ML-r2SCAN+rVV10 shifted to the HSE06 gap predicts that CdLi2I4 (I-42m) has a birefringence in the long-wavelength limit of 0.0080.
ML-r2SCAN shifted to the HSE06 gap predicts that RbCdPdBr6 (Imma) has a birefringence in the long-wavelength limit of 0.94.